crystal; method; remark; valence band offset E_v(first layer) − E_v(second layer) [eV]
In0.5Ga0.5As0.9375Sb0.0625/aluminum antimonide heterostructure, pseudomorphic on AlAs0.25Sb0.75(001); ML-HSE06 + spin-orbit coupling; this method failed a lab check; -0.10
indium arsenide/In0.3125Al0.6875As0.5Sb0.5 heterostructure, pseudomorphic on GaSb(001); ML-HSE06 + spin-orbit coupling; this method failed a lab check; -0.09
In0.1875Ga0.8125P/In0.4375Al0.5Ga0.0625As on InP(001); ML-HSE06 + spin-orbit coupling; this method failed a lab check; 0.15
Al0.375Ga0.625As0.5Sb0.5/Al0.4375Ga0.5625As0.8125P0.1875 heterostructure, pseudomorphic on InP(001); ML-HSE06 + spin-orbit coupling; this method failed a lab check; 0.33
Si1−xGex (x = 0.5)/Si1−xGex (x = 0.78125) heterostructure, pseudomorphic on Si0.25Ge0.75(001); ML-HSE06 + spin-orbit coupling; this method failed a lab check; -0.19
AlxGa1−xSb (x = 0.1875)/In0.0625Al0.75Ga0.1875As0.125Sb0.875 heterostructure, pseudomorphic on GaSb(001); ML-HSE06 + spin-orbit coupling; this method failed a lab check; 0.31
AlAs1−xSbx (x = 0.875)/CdS1−xTex (x = 0.375) heterostructure, pseudomorphic on ZnTe(001); ML-HSE06 + spin-orbit coupling; this method failed a lab check; 0.79
magnesium sulfide/InxGa1−xAs (x = 0.375) heterostructure, pseudomorphic on GaAs(001); ML-HSE06 + spin-orbit coupling; this method failed a lab check; -2.49
gallium antimonide/Al0.625Ga0.375As0.0625Sb0.9375 heterostructure, pseudomorphic on GaSb(001); ML-HSE06 + spin-orbit coupling; this method failed a lab check; 0.31
In0.75Al0.25As/In0.4375Ga0.5625As0.75Sb0.25 on Al0.875Ga0.125As(110); ML-HSE06 + spin-orbit coupling; this method failed a lab check; -0.40
AlAs1−xPx (x = 0.8125)/AlAs1−xSbx (x = 0.25) heterostructure, pseudomorphic on GaAs(001); ML-HSE06 + spin-orbit coupling; this method failed a lab check; -0.80
GaP1−xSbx (x = 0.5625)/Al0.5Ga0.5As0.75P0.25 heterostructure, pseudomorphic on GaAs0.875P0.125(001); ML-HSE06 + spin-orbit coupling; this method failed a lab check; 0.98
In0.5625Ga0.4375As0.8125Sb0.1875/aluminum arsenide heterostructure, pseudomorphic on InP(001); ML-HSE06 + spin-orbit coupling; this method failed a lab check; 0.68
InxGa1−xSb (x = 0.125)/GaAs1−xSbx (x = 0.1875) heterostructure, pseudomorphic on Ge(001); ML-HSE06 + spin-orbit coupling; this method failed a lab check; 0.92
magnesium sulfide/In0.875Ga0.125As0.9375P0.0625 heterostructure, pseudomorphic on InP(001); ML-HSE06 + spin-orbit coupling; this method failed a lab check; -2.22
GaAs1−xSbx (x = 0.8125)/Hg0.1875Cd0.8125S0.875Se0.125 heterostructure, pseudomorphic on InP(001); ML-HSE06 + spin-orbit coupling; this method failed a lab check; 1.73
GaAs1−xSbx (x = 0.5)/AlAs1−xSbx (x = 0.375) heterostructure, pseudomorphic on GaAs(110); ML-HSE06 + spin-orbit coupling; this method failed a lab check; 0.53
InxGa1−xAs (x = 0.5)/In0.3125Al0.6875As0.9375P0.0625 heterostructure, pseudomorphic on GaAs(001); ML-HSE06 + spin-orbit coupling; this method failed a lab check; 0.44
Ge1−xSnx (x = 0.125)/Si1−xGex (x = 0.6875) heterostructure, pseudomorphic on Si0.75Ge0.25(001); ML-HSE06 + spin-orbit coupling; this method failed a lab check; 0.59
AlxGa1−xP (x = 0.6875)/ZnS0.5Se0.125Te0.375 heterostructure, pseudomorphic on GaAs(001); ML-HSE06 + spin-orbit coupling; this method failed a lab check; -0.18
gallium antimonide/Zn0.5625Cd0.3125Mg0.125Se0.375Te0.625 heterostructure, pseudomorphic on Al0.4375Ga0.5625As(001); ML-HSE06 + spin-orbit coupling; this method failed a lab check; 1.14
In0.9375Ga0.0625As0.25P0.75/In0.4375Al0.5625As0.75P0.25 heterostructure, pseudomorphic on InP(001); ML-HSE06 + spin-orbit coupling; this method failed a lab check; 0.04
Si0.4375Ge0.5625/Si0.375Ge0.625 on GaAs(001); ML-HSE06 + spin-orbit coupling; this method failed a lab check; -0.03
AlAs1−xPx (x = 0.5625)/Si1−xGex (x = 0.8125) heterostructure, pseudomorphic on Si0.71875Ge0.28125(001); ML-HSE06 + spin-orbit coupling; this method failed a lab check; -1.34